# Learned estimates of DFT results for known or invented materials

With ML-r2SCAN meta-GGA, we obtain for Li₆LaSb₃ (lithium lanthanum antimonide) in No. 166 a κL (avg., isotopically pure, 300 K, r2SCAN-BTE) of 2.0 W m-1 K-1.